ML-PBEsol predicts that NdPtGa3 (space group P21/m) has a DOS at the Fermi level of 0.363 per eV per atom.
ML-r2SCAN gives Sr<sub>5</sub>Ti<sub>6</sub>Co<sub>4</sub>Rh<sub>15</sub> (space group P6/mmm) a DOS at the Fermi level of 0.487 per eV per atom.
ML-r2SCAN predicts that ScVPt<sub>2</sub> (space group Fm-3m) has a DOS at the Fermi level of 0.69 per eV per atom.
ML-r²SCAN+rVV10 predicts that SrY<sub>3</sub>Te<sub>4</sub> (space group P6<sub>3</sub>mc) has a DOS at the Fermi level of 0.459 per eV per atom.